compound	symmetry	theory	remark	result
ZnCa2Sc6O12	#189	ML-HSE06	-	reflectivity below the band gap 0.109
C2H2BeBrN3S	#60	ML-r2SCAN+rVV10	-	me* along c 4.9 m₀
CsRbMgBr4	#107	ML-HSE06	-	predicted band gap with SOC 4.95 eV
Mg2Ag6Ga	#189	ML-r2SCAN+rVV10	probably metallic, and in good metals electrons carry most of the heat	glass limit of κ_lat 0.616 W/m-K